Neither calculated nor measured, every value below is a machine-learned model's estimate of what the named method would find. Some random noise has been added.

Note on a vacancy whose nearest neighbours include four P in Si (Fd-3m) with one Ta atom in an interstitial position attached: interstitial trapping energy (energy before capture minus energy after, neutral charge states throughout) with ML-predicted HSE06 is 1.7 eV.
When the nearest-neighbour pair of a single Cd atom replacing Si and substitutional Pd in silicon is treated with ML-predicted HSE06, the neutral complex binding energy is 1.2 eV.
The ML-predicted HSE06 number for the pair stabilization energy (energy saved by combining two neutral defects into a neutral complex) of Cl on the Si sublattice adjacent to substitutional Y in Si (Fd-3m) is 3.19 eV.
What does ML-predicted HSE06 give for the defect binding energy (pair and separate parts all uncharged, positive means bound) of a pair of adjacent defects in SiGe comprising Co at a site normally held by Si and one Sr atom in place of a host Si atom? 0.93 eV.
With the ML-predicted HSE06 functional, the pairing energy (isolated neutral defects minus neutral pair, positive if bound) for SiGe, ordered as zinc blende (the real alloy is random) with Bi occupying one Si site sitting right next to Ru at a site normally held by Si works out to about 1.3 eV.
The ML-predicted HSE06 total vacancy-dopant binding energy for a vacant site bordered by three S and one Zn in substitutional positions in Si (Fd-3m) (remark: all defects neutral) is 9.79 eV.
In the case of Te on the Si sublattice and the H_i defect side by side in Si (Fd-3m), the defect binding energy (pair and separate parts all uncharged, positive means bound) from ML-predicted HSE06 is about 0.6 eV.
